Surrogate-model predictions

P6/mmm NbB2(0001) on Pm-3m Ti3InN(110) by surrogate r2SCAN+rVV10 => work of separation 6.07 J/m²
FeNi3(110)/HgIn(01-12) by surrogate r2SCAN+rVV10 => work of separation 2.84 J/m²